Compound  Symmetry  Case  Method  Remark  Result
bilayer RhPtTe4  -  -  ML-r2SCAN+rVV10  this method failed a lab check  ideal work of separation 0.75 J/m^2
Pnma YCrO3(001) on P-4m2 Si3Ge(112) [diamond structure (110)]  -  -  ML-r2SCAN+rVV10  this method failed a lab check  work of separation W_sep 2.1 J/m^2
ZnGeAs₂ (zinc germanium arsenide)  No. 122  Sb_Ge  ML-DD-RSH-CAM  further charges may be stable  (+/0) defect level above the top of the valence band 1.2 eV
As₅₉Sb₃₀Te₁₁ glass  -  -  an ML model of a learned potential  -  ρ 5.5 g/cc
InAs(001) contacted by TaC  -  -  ML-r2SCAN meta-GGA  -  interface energy 1.3 J/m^2
BaSi₄O₉(110)  No. 40  from the bulk band edges  ML-HSE06 hybrid DFT  -  valence band maximum below the vacuum level 8.7 eV
Sr₄Ca₂ZrSiO₁₀(111)  No. 10  -  ML-r2SCAN meta-GGA  -  E_ads(H) from r2SCAN 0.0 eV
Bi₆Ti₃TeSe₁₈  No. 1  N_Se  ML-r2SCAN with HSE06 band edges  further charges may be stable  (+/0) defect level above the top of the valence band 0.1 eV
Ra₄CaMg₃O₈  No. 19  -  ML-HSE06 hybrid DFT  -  electronic dielectric constant 3.5
Pt5Bi2  P4/mmm  (112) surface  ML-r2SCAN meta-GGA  -  E_ads(Cl) from r2SCAN -0.8 eV
CsSc₁₃Ti₆S₃₂  No. 10  -  ML-r2SCAN+rVV10  -  bulk modulus B0 29 GPa
junction between AlAsSb (Sb content 18.75%) and In₀.₅Al₀.₅As₀.₇₅Sb₀.₂₅, (001) orientation, at the in-plane lattice constant of InP  -  -  ML-HSE06 + spin-orbit coupling  this method failed a lab check  ΔEc (second layer relative to the first layer) -0.1 eV
Ca₂Pt₂Ga₃Sn  No. 8  -  ML-r2SCAN meta-GGA  -  estimated VBM–CBM gap 0.0 eV
Ir₂Zn₂Al₇  No. 12  -  ML-r2SCAN meta-GGA  -  bulk modulus B0 131 GPa
film of C49 ZrSi₂(021) on zircon-type TbPO₄(100)  -  -  ML-r2SCAN+rVV10 with HSE06 band edges  this method failed a lab check; 4f levels left out  n-type barrier height 3.2 eV
ordered CuSn₀.₅Ge₀.₅(011)  No. 11  -  ML-RPBE  -  E_ads(O) from RPBE 0.8 eV
ZnAl₂Si(110)  No. 123  -  ML-r2SCAN+rVV10  -  work function φ 4.3 eV
Mg7W6BrClO18  P21  -  ML-r2SCAN+U  -  effective mass of electrons 6 m_e
Pnnm Pd2B(110) on R-3m NiBr2(0001)  -  -  ML-r2SCAN+rVV10  this method failed a lab check  work of separation W_sep 0.7 J/m^2
Cu(111)/KBr(001)  -  -  ML-r2SCAN+rVV10  this method failed a lab check  work of separation W_sep 0.4 J/m^2
Ag2CdGeTe3Se  Cm  interstitial Na  an ML model of the study of a defect (r2SCAN+rVV10, against HSE06's band edges)  further charges may be stable  ΔEf of the defect at midgap under optimal growth conditions for its formation 0.9 eV
BiInO3  Pna21  -  ML-r2SCAN+rVV10  -  bulk modulus B0 107 GPa
Al0.25Ga0.75As0.5P0.5/In0.25Ga0.75As on GaAs(001)  -  -  ML-HSE06 + spin-orbit coupling  this method failed a lab check  ΔEc (second layer relative to the first layer) -0.5 eV
BaSrHg₄S₆  No. 164  F_S, at the defect's most favorable μ limit  ML-r2SCAN with HSE06 band edges  further charges may be stable  ΔHf (EF = E_VBM + Eg/2) 0.9 eV
Sr₃ZnNb₂O₉ (strontium zinc niobate)  No. 164  -  ML-r2SCANh  -  static k value 66
NiRu on an a-ZrO₂ substrate, interfacial oxygen 7 nm⁻²  -  -  ML-r2SCAN meta-GGA  a learned potential made the glass  work of separation W_sep without relaxation 2.4 J/m^2
Mn₂Pt₅In  No. 55  -  ML-r2SCAN meta-GGA  -  plasma frequency 3.8 eV
amorphous SiO2/HfO2 with an oxide layer of 75% Cs and 25% Dy  -  -  ML-r2SCAN meta-GGA  a learned potential made the glass; this method failed a lab check; the HfO2 is largely crystalline  threshold-voltage change (ΔVTH) -1.77 V
Zr₄Ni₁₅Ag₅  No. 191  -  ML-r2SCAN, from the Fermi surface  -  mean plasma energy ħω_p 2.7 eV
Ir₄Co₅(001)  No. 12  -  ML-r2SCAN meta-GGA  -  CO adsorption energy (r2SCAN) -2.2 eV
RbWBr₆  No. 15  -  ML-r2SCAN+U+rVV10  -  effective mass of electrons 1.9 m_e
Pb₂(SCl₄)F₂  No. 15  -  ML-HSE06 hybrid DFT  -  electronic dielectric constant 3.9